These calculated values have been blurred a little, so none is exact

Crystal & Symmetry & System & Method & Energy barrier for diffusion (excluding formation) (along [0 1 0]) [eV] \\
\hline
HfSiO4 & I41/amd & B migration by the interstitial mechanism, zircon-type, charge -1 & approximate r2SCAN & 1.35 \\